Predictions of a model fitted to DFT (not calculations):

| Compound | Functional | Mass density [g cm⁻³] |
|---|---|---|
| a-Si₀.₅₅Ta₀.₂₉Ti₀.₁₆Ox | an ML model of a learned potential | 3.76 |